At the ML-r2SCAN+rVV10 level, tetragonal CdZnTe$_{2}$ (001) [zincblende (100)] grown on cubic CdTe (110) (remark: this method failed a lab check) shows an ideal work of separation of 0.38 J m-2.
According to ML-r2SCAN+rVV10, hexagonal NbB$_{2}$ (10$\bar{1}$1) grown on hexagonal WC (10$\bar{1}$1) (remark: this method failed a lab check) has an ideal work of separation of 4.20 J m-2.